A fitted model's guesses (not calculations).

We ran ML-r²SCAN on largely disordered AlMg on ZrO$_2$ (remark: a learned potential made the glass; this method failed a lab check) and found that its effective work function is 3.5 eV. We ran ML-r²SCAN on CdTa on Al$_2$O$_3$ (remark: a learned potential made the glass; this method failed a lab check) and found that its effective work function is 3.8 eV. When Sn3Pt on amorphous ZrO2 is calculated with ML-r²SCAN (remark: a learned potential made the glass; this method failed a lab check), the effective work function is 4.3 eV. When Pb$_3$Os on Al$_2$O$_3$ is calculated with ML-r²SCAN (remark: a learned potential made the glass; this method failed a lab check), the effective work function is 4.1 eV. When crystalline TaW on Al$_2$O$_3$ is calculated with ML-r²SCAN (remark: a learned potential made the glass; this method failed a lab check), the effective work function is 4.2 eV. We ran ML-r²SCAN on Sr$_3$Ru on HfO$_2$ (remark: a learned potential made the glass; this method failed a lab check) and found that its effective work function is 3.2 eV. When crystalline Mo$_3$NbN$_4$ on ZrO$_2$, with 7 interfacial O atoms per nm² is calculated with ML-r²SCAN (remark: a learned potential made the glass; this method failed a lab check), the effective work function is 5.1 eV. We ran ML-r²SCAN on Be$_3$W on HfO$_2$, with 2 interfacial O atoms per nm² (remark: a learned potential made the glass; this method failed a lab check) and found that its effective work function is 3.8 eV. When Ti on amorphous ZrO2 with 7 O/nm² between them is calculated with ML-r²SCAN (remark: a learned potential made the glass; this method failed a lab check), the effective work function is 3.7 eV. When Ba$_3$Hf on ZrO$_2$ is calculated with ML-r²SCAN (remark: a learned potential made the glass; this method failed a lab check), the effective work function is 3.5 eV. We ran ML-r²SCAN on CrSr on ZrO$_2$ (remark: a learned potential made the glass; this method failed a lab check) and found that its effective work function is 3.6 eV. We ran ML-r²SCAN on NiNb on HfSiO$_4$ (remark: a learned potential made the glass; this method failed a lab check) and found that its effective work function is 4.2 eV. We ran ML-r²SCAN on largely disordered Y$_3$Ir on Al$_2$O$_3$, with 2 interfacial O atoms per nm² (remark: a learned potential made the glass; this method failed a lab check) and found that its effective work function is 3.2 eV. We ran ML-r²SCAN on HfCa on HfO$_2$ (remark: a learned potential made the glass; this method failed a lab check) and found that its effective work function is 3.3 eV. When crystalline TaZrN$_2$ on Al$_2$O$_3$, with 7 interfacial O atoms per nm² is calculated with ML-r²SCAN (remark: a learned potential made the glass; this method failed a lab check), the effective work function is 4.9 eV. When LaSi3 on amorphous HfO2 is calculated with ML-r²SCAN (remark: a learned potential made the glass; this method failed a lab check), the effective work function is 3.4 eV. We ran ML-r²SCAN on crystalline AuTc on amorphous HfO2 (remark: a learned potential made the glass; this method failed a lab check) and found that its effective work function is 4.6 eV. We ran ML-r²SCAN on Al$_3$Ir on Al$_2$O$_3$ (remark: a learned potential made the glass; this method failed a lab check) and found that its effective work function is 3.7 eV. We ran ML-r²SCAN on Ba3Ca on amorphous HfO2 with 2 O/nm² between them (remark: a learned potential made the glass; this method failed a lab check) and found that its effective work function is 3.3 eV. When largely disordered LaNb on amorphous SiO2 is calculated with ML-r²SCAN (remark: a learned potential made the glass; this method failed a lab check), the effective work function is 3.0 eV. When BaTl on ZrO$_2$ is calculated with ML-r²SCAN (remark: a learned potential made the glass; this method failed a lab check), the effective work function is 3.5 eV. We ran ML-r²SCAN on AgMo on amorphous HfO2 (remark: a learned potential made the glass; this method failed a lab check) and found that its effective work function is 3.9 eV. We ran ML-r²SCAN on Co$_3$Os on HfSiO$_4$ (remark: a learned potential made the glass; this method failed a lab check) and found that its effective work function is 4.5 eV. When crystalline RuV on amorphous ZrO2 is calculated with ML-r²SCAN (remark: a learned potential made the glass; this method failed a lab check), the effective work function is 4.0 eV.